PbCaMnTiO6 (space group P21) was studied in ML-r2SCAN+U, where its ρ_calc equals 6.36 g cm⁻³.